formula, method, free energy of segregation to grain boundaries [eV]
Y impurity in W at T = 750 K, ML-r²SCAN, -1.9
Tl impurity in Cu at T = 750 K, ML-r²SCAN, -0.7
B impurity in Ni at T = 550 K, ML-r²SCAN, -1.6
La impurity in Ir at T = 600 K, ML-r²SCAN, -2.2
C impurity in Co at T = 850 K, ML-r²SCAN, -0.6
Hg impurity in Cu at T = 850 K, ML-r²SCAN, -0.5
C in hcp Co at 750 K, ML-r²SCAN, -0.5
Fe in Al at 650 K, ML-r²SCAN, -0.3
K impurity in Ta at T = 900 K, ML-r²SCAN, -1.7
P impurity in Al at T = 750 K, ML-r²SCAN, -0.6
F in Pd at 600 K, ML-r²SCAN, -0.7
Cd in Ti at 600 K, ML-r²SCAN, -0.3
Br in Pd at 900 K, ML-r²SCAN, -0.7
Sc impurity in Cu at T = 800 K, ML-r²SCAN, -0.8
Tc in Ir at 450 K, ML-r²SCAN, -0.1
Si impurity in Co at T = 850 K, ML-r²SCAN, -0.3